| Crystal | Symmetry | Method | Estimated band gap [eV] |
|---|---|---|---|
| LiGa3Si2N6 | Pmc21, No. 26 | ML-GW (G0W0@r2SCAN) | 5.11 |